ML-r²SCAN+rVV10 with HSE06 band edges predicts that TiN(100) on Mg2PN3(100) (remark: this method failed a lab check) has a Schottky barrier to the conduction band of 2.68 eV.
ML-r²SCAN+rVV10 predicts that a-Si66N34 (2.463 g/cc) (remark: a learned potential made the glass) has an E of 153 GPa.
ML-r²SCAN with HSE06's shift predicts that amorphous B38Si32Al30 oxynitride with 33% N (remark: a learned potential made the glass; this method failed a lab check) has an estimated Tauc gap of 5.40 eV.
ML-r²SCAN with HSE06 band edges predicts that AuCu3 on top of AlGaAs2(001) (remark: this method failed a lab check) has a Schottky barrier to the conduction band of 1.00 eV.
ML-r²SCAN+rVV10 with HSE06 band edges predicts that P4/nmm PbBrF(001) on I-42d CdSnAs2(101) has an Ev(PbBrF) - Ev(CdSnAs2) of -2.63 eV.
ML-r²SCAN predicts that TiB2 (titanium diboride) (#59) has an incompressibility of 257 GPa.
ML-r²SCAN predicts that Co8 In1 Ni6 (#139) has an unscreened plasma frequency of 5.34 eV.
ML-r²SCAN+rVV10 with HSE06 band edges gives FeSi(110) on an InP(110) substrate an Ev(FeSi) - Ev(InP) of 0.52 eV.
ML-r²SCAN gives a V_O (q = 0) center in KLiWO4·Rb2O (#61) (oxygen-rich environment) a ΔEf of 5.32 eV.
ML-GGA-PBEsol gives HfZr2Ga3Fe3H3 (P4/nmm) an E_f of -0.45 eV per atom.
ML-r²SCAN+rVV10 with HSE06 band edges gives TiO2(101) [I41/amd] on a hexagonal MoTe2(0001) substrate an Ev(TiO2) - Ev(MoTe2) of -3.03 eV.
ML-r²SCAN+rVV10 with HSE06 band edges gives monolayer WSi2N4 on Zn(0001) (remark: this method failed a lab check) a Schottky barrier to the conduction band of 0.96 eV.